Rough figures, taken from calculations and perturbed at random

| Compound | Space group | Case | Method | Remark | Result |
|---|---|---|---|---|---|
| w-AlN | - | Sc on the Al site adjacent to an Al vacancy (Sc<sub>Al</sub>–V<sub>Al</sub>) | approximate hybrid DFT (HSE06) | Sc_Al–v_Al can rearrange into a lower defect; v_Al can rearrange into a lower defect | binding energy of the complex for neutral defects (positive = bound) 0.57 eV |
| HfO<sub>4</sub>Zr | Pc | Ge<sub>i</sub> diffusion, ordered ferroelectric, 4+ charge state | approximate hybrid DFT (HSE06) | - | [1 0 0] migration barrier 2.25 eV |
| monoclinic HfO<sub>2</sub> | P2<sub>1</sub>/c | S on the O site adjacent to an interstitial N atom (S<sub>O</sub>–N<sub>i</sub>) | approximate hybrid DFT (HSE06) | S_O–N_i(+8) may not be converged; S_O–N_i(+6) may not be converged; S_O–N_i can rearrange into a lower defect; a level of S_O–N_i may be missing | E<sub>c</sub> − ε(8+/6+) 5.22 eV |
| CuAu-I ordered InGaAs2 | P-4m2 | Be on Ga's site next to a vacancy of Ga, an ordered alloy | approximate hybrid DFT (HSE06) | Be_Ga–v_Ga can rearrange into a lower defect | ε(2−/3−) − E<sub>v</sub> 0.37 eV |
| CSi | F-43m | Fe<sub>i</sub> diffusion, 3C, neutral charge state, unpaired electrons: 2 | approximate DFT (r2SCAN) | - | migration barrier for 3D diffusion 2.8 eV |
| bixbyite O<sub>3</sub>Y<sub>2</sub> | - | O vacancy adjacent to an Y vacancy (V<sub>O</sub>–V<sub>Y</sub>) | approximate hybrid DFT (HSE06) | - | ε(1−/2−) − E<sub>v</sub> 4.67 eV |
| CoSi<sub>2</sub> | Fm-3m | C<sub>i</sub> diffusion, fluorite-type | approximate DFT (r2SCAN) | The final single points moved r2SCAN's barrier by -0.31 eV, so it depends on the k-points, or on which electronic state a run finds; In r2SCAN a form with the displaced host atom further from the guest, or the host further rearranged, lies up to 0.5 eV below the lowest compact form | migration barrier at least along [0 1 1] 1.11 eV |
| C | Fd-3m | As on C's site next to a vacancy of C | approximate hybrid DFT (HSE06) | - | ε(0/1−) − E<sub>v</sub> 0.85 eV |
| cubic CaF<sub>2</sub> | - | Ca vacancy adjacent to a F self-interstitial (V<sub>Ca</sub>–F<sub>i</sub>) | approximate hybrid DFT (HSE06) | the host may rearrange around v_Ca(0) | binding energy of the complex for (V<sub>Ca</sub>–F<sub>i</sub>)<sup>×</sup> formed from V<sub>Ca</sub><sup>×</sup> + F<sub>i</sub><sup>×</sup> (positive = bound) 1.15 eV |
| rhombohedral perovskite AlLaO<sub>3</sub> | - | Hf on the Al site adjacent to Si on the Al site (Hf<sub>Al</sub>–Si<sub>Al</sub>) | approximate hybrid DFT (HSE06) | - | binding energy of the complex for neutral defects (positive = bound) -0.07 eV |
| alpha-Al<sub>2</sub>O<sub>3</sub> | - | Ca on the Al site adjacent to Ca on the Al site (Ca<sub>Al</sub>–Ca<sub>Al</sub>) | approximate hybrid DFT (HSE06) | the host may rearrange around Ca_Al–Ca_Al(+2) | binding energy of the complex for (Ca<sub>Al</sub>–Ca<sub>Al</sub>)<sup>••</sup> formed from Ca<sub>Al</sub><sup>•</sup> + Ca<sub>Al</sub><sup>•</sup> (positive = bound) 0.54 eV |
| bixbyite In<sub>2</sub>O<sub>3</sub> | - | N on the O site adjacent to an interstitial F atom (N<sub>O</sub>–F<sub>i</sub>) | approximate hybrid DFT (HSE06) | N_O–F_i(+4) can rearrange into a lower defect; N_O–F_i(+4) may not be converged; N_O–F_i can rearrange into a lower defect; F_i can rearrange into a lower defect | binding energy of the complex for (N<sub>O</sub>–F<sub>i</sub>)<sup>••••</sup> formed from N<sub>O</sub><sup>••••</sup> + F<sub>i</sub><sup>×</sup> (positive = bound) 1.09 eV |
| rutile O<sub>2</sub>Sn | - | N on the O site (N<sub>O</sub>) | approximate hybrid DFT (HSE06) | - | ε(0/1−) − E<sub>v</sub> 2.96 eV |
| SeZn | F-43m | V<sub>Se</sub>-mediated S<sub>Se</sub> diffusion, zinc-blende, 2+ charge state | approximate hybrid DFT (HSE06) | - | migration barrier for 3D diffusion 1.58 eV |
| cubic AsGa | - | antisite Ga on the As sublattice adjacent to In on the Ga site (Ga<sub>As</sub>–In<sub>Ga</sub>) | approximate hybrid DFT (HSE06) | - | binding energy of the complex for (Ga<sub>As</sub>–In<sub>Ga</sub>)<sup>×</sup> formed from Ga<sub>As</sub><sup>×</sup> + In<sub>Ga</sub><sup>×</sup> (positive = bound) -0.12 eV |
| BeO | P63mc | Ta migration by the interstitial mechanism, wurtzite, charge +5 | approximate DFT (r2SCAN) | r2SCAN's barrier changed by +0.32 eV from the smaller supercell to the larger, so it may not be converged in the cell's size; In r2SCAN another form that isn't compact lies up to 0.2 eV below the one that the barrier counts from | E<sub>mig</sub> within the (0 0 1) plane 2.41 eV |